ML estimates for known or invented materials (not first-principles results)

We ran ML-r2SCAN on MgPt3O6 (Cmmm) and found that its n_max − n_min is 0.575.